Surrogate-model predictions

At the ML-r2SCAN+rVV10 level, Cd(0001) on TiN(001) (rock salt structure) (remark: this method has passed no lab check, and failed one on pairs that react) shows a W$_{sep}$ of 0.94 J/m2.

At the ML-r2SCAN+rVV10 level, Ni(111) deposited on Al-terminated 211 MAX-structured Ti$_{2}$AlC(0001) (remark: this method has passed no lab check, and failed one on pairs that react) shows a W$_{sep}$ of 4.46 J/m2.